All results below come from a machine-learned surrogate that estimates what the named method would give; none is a calculation or measurement. Some random noise has been added.

Using ML-estimated r2SCAN, we find that the relaxed separation energy per unit area for the interface between Ni(111) and Al2O3(100) (β-gallia structure) containing 1.2e15 atoms/cm² of F (remark: not checked against measurements) is about 0.18 J/m².
Density functional theory with ML-estimated r2SCAN+rVV10 puts the work of separation for a film of Sn(100) on rock salt-type ZrN(001) with Ti at a dose of 2.9e14 cm^-2 at the interface (remark: this method has passed no lab check, and failed one on pairs that react) at about 2.1 J/m2.
At the ML-estimated r2SCAN level, the relaxed interfacial work of separation for the Tl(0001)/Ti-ended Ti2AlN(0001) (211 MAX structure) boundary decorated with 11.1 atoms of Cl per square nanometre (remark: not checked against measurements) is 0.2 J/m².
The relaxed work of adhesion that ML-estimated r2SCAN+rVV10 assigns to the interface between Li(110) and AlN(11-20) (wurtzite structure) containing 12.2 atoms/nm² of F (remark: this method failed its lab check) is 2.16 J/m².
For the Sb(0001)/WO2(111) (tugarinovite structure) interface after the addition of 4.6 atoms/nm² of Cl (remark: not checked against measurements), the work of separation (relaxed separated slabs minus the joined interface, per unit area, with the impurity on its preferred side) expected from ML-estimated r2SCAN is about 0.00 J/m2.
Using ML-estimated r2SCAN, we find that the relaxed separation work (lower of the values for leaving the impurity on the film or on the substrate) for CaZrO3(001) (orthorhombic perovskite structure) covered first with H at an areal density of 10.9 nm^-2 and then with W(110) (remark: not checked against measurements) is 0.9 J/m2.
ML-estimated r2SCAN+rVV10 relaxed separation work for Au(111) on wolframite-type MgWO4(010) with 13.8 S atoms per square nanometre where the two meet (remark: this method failed a lab check: a work of adhesion's change between two substrates): about 0.5 J/m2.
When Mn5Si3-type Ti5Si3(10-10) covered first with 0.41 ML of S and then with W(110) (remark: this method has passed no lab check, and failed one on pairs that react) is treated with ML-estimated r2SCAN+rVV10, the relaxed work of separation (impurity left on the energetically preferred surface) is 1.8 J/m².
System: Al(111) deposited over H at 1/2 monolayer coverage on molybdenum disilicide-type MoSi2(101) (remark: this method has passed no lab check, and failed one on pairs that react); functional: ML-estimated r2SCAN+rVV10; relaxed work of separation (cost per unit area of detaching the film, with the impurity on the more favourable face): 1.4 J/m2.
This section concerns the Pt(001)/Si2N2O(110) (sinoite structure) stack with 11.9 atoms/nm² of S between the layers (remark: not checked against measurements), whose work of separation (relaxed separated slabs minus the joined interface, per unit area, with the impurity on its preferred side) in ML-estimated r2SCAN is 0.4 J/m2.
